Surrogate-model predictions for known or invented materials (not first-principles results)

When Sr2Cu2In (space group Immm) is calculated with ML-DFT (r2SCAN), the bulk resistivity at room temperature is 27.9 μΩ-cm.

We ran ML-hybrid DFT (HSE06) on tetragonal ScAu6Ge (scandium gold germanide) (space group P4/mmm, no. 123) and found that its predicted bandgap is 0.00 eV.

We ran ML-r2SCAN+rVV10 on amorphous 54ZnO·22.7In2O3·23.3SnO2 (remark: a learned potential made the glass) and found that its E is 107 GPa.

When the interface between TaB and 3C-SiC(001) is calculated with ML-r2SCAN with HSE06 band edges (remark: this method failed a lab check), the electron injection barrier is 0.52 eV.

When the interface between a-Si0.9B0.1O0.43N1.01 and Ge7Sn is calculated with ML-r2SCAN with hybrid band edges (remark: a learned potential made the glass; this method failed a lab check), the electron barrier height is 3.50 eV.

When tetragonal Y2RuGaC (yttrium ruthenium gallium carbide) (space group P4/mmm, no. 123) is calculated with ML-DFT (r2SCAN), the plasma energy is 4.60 eV.

We ran ML-G0W0 with spin-orbit coupling on monoclinic AgBiO2 (silver bismuth oxide) (space group P21/c, no. 14) and found that its predicted bandgap is 2.64 eV.

When bilayer SnI4O12 is calculated with ML-r2SCAN+rVV10 (remark: this method failed a lab check), the interlayer separation energy is 0.732 J m-2.

When antimony vacancy migration in cubic ordered In0.75Ga0.25Sb (space group P-43m, no. 215) (ion charge: -3, path: the easiest) is calculated with ML-r2SCAN+rVV10 on a learned potential's paths, the activation barrier for hopping is 1.63 eV.

When ML BiOI contacted by Re(10-10) is calculated with ML-r2SCAN+rVV10, the rigid work of separation is 0.81 J m-2.

We ran ML-DFT (r2SCAN) on rhombohedral BaCaGe2F12 (space group R-3m, no. 166) and found that its predicted bandgap is 7.11 eV.

We ran ML-hybrid DFT (HSE06) on amorphous 44SrO·35CaO·11SiO2·10TiO2 (remark: a learned potential made the glass) and found that its predicted energy gap including band tails is 4.42 eV.

When a-Ge32Si32As26Se10 is calculated with ML-hybrid DFT (HSE06) (remark: a learned potential made the glass), the predicted energy gap excluding band tails is 1.72 eV.

When amorphous 58.8B2O3·16.7Al2O3·17.5SiO2·7MgO is calculated with ML-DFT (r2SCAN) (remark: a learned potential made the glass), the static dielectric constant ε0 is 4.24.

When R-3c Al2O3(01-12) contacted by C2/m Ta2Te3(20-1) is calculated with ML-r2SCAN+rVV10 with HSE06 band edges (remark: this method failed a lab check), the electron injection barrier is 5.03 eV.

We ran ML-r2SCAN+rVV10 on CuIn2Ga (space group R-3m) and found that its predicted bandgap is 0.00 eV.

When Au(001) on PbO(001) (litharge structure) is calculated with ML-r2SCAN+rVV10 with HSE06 band edges, the electron injection barrier is 0.97 eV.

When monoclinic TlCuPO3 (space group P21/c, no. 14) is calculated with ML-r2SCAN+rVV10, the formation energy from the elements is -1.61 eV atom⁻¹.

When amorphous TaTbSi3 on monolayer WSe2 is calculated with ML-r2SCAN with hybrid band edges (remark: a learned potential made the glass; this method failed a lab check; 4f levels left out), the electron barrier height is 1.16 eV.

When F-43m GaP(110) on Pnma CaSnO3(100) is calculated with ML-r2SCAN+rVV10 (remark: this method failed a lab check), the work of interfacial separation is 1.47 J m-2.

We ran ML-hybrid DFT (HSE06) on amorphous 75SiO2·25MgO (remark: a learned potential made the glass) and found that its predicted energy gap including band tails is 5.59 eV.

We ran ML-DFT (PBEsol) on hexagonal Ti2O2GaB3 (space group P63/mmc, no. 194) and found that its predicted bandgap is 0.00 eV.

We ran ML-DFT (r2SCAN) on a V3Ba electrode on a-HfO2, with 2 O/nm² at the interface (remark: a learned potential made the glass; this method failed a lab check) and found that its metal gate effective work function is 3.33 eV.

When tetragonal Ni4CBi2 (space group I4/mmm, no. 139) is calculated with ML-DFT (r2SCAN), the plasma energy is 4.35 eV.

We ran ML-hybrid DFT (HSE06) on boron substituting for silicon (BSi) in tetragonal Ag2ZnSiTe4 (space group I-4, no. 82) (remark: further charges may be stable) and found that its trap level Et − Ev (0/-1) is 0.05 eV.

We ran ML-r2SCAN+rVV10 with HSE06 band edges on P21/c TaON(100) contacted by I4/mmm Hf3Te2(001) (remark: this method failed a lab check) and found that its electron injection barrier is 0.31 eV.

When orthorhombic Tl2MoO6 (thallium molybdenum oxide) (space group Aea2, no. 41) is calculated with ML-DFT (r2SCAN), the predicted bandgap is 0.82 eV.

When GaAs0.6875P0.3125/AlAs0.0625P0.9375 on GaP(001) is calculated with ML-HSE06 with spin–orbit coupling (remark: this method failed a lab check), the VBM of the first layer relative to the second layer is 1.07 eV.

We ran ML-DFT (r2SCAN) on the (102) surface of Mg2InSi2N5 (space group C2) and found that its surface energy is 2.02 J m-2.

We ran an ML model of a dielectric-dependent hybrid with spin–orbit coupling on the junction between La0.5Y0.5Al0.75In0.25O3 and YScO3, pseudomorphic on BaSn0.25Ti0.75O3(001) (remark: this method failed a lab check) and found that its VBM of the first layer relative to the second layer is -0.23 eV.

We ran ML-DFT (r2SCAN) on a (1 0 0) slab of cubic Al8RuS8 (aluminum ruthenium sulfide) (space group Fm-3m, no. 225) and found that its work function Φ is 4.39 eV.

When beryllium substituting for boron (BeB) in rhombohedral Sr3(BO3)2 (strontium orthoborate) (space group R-3c, no. 167) is calculated with ML-DD-RSH-CAM (remark: further charges may be stable), the trap level Et − Ev (+1/0) is 1.89 eV.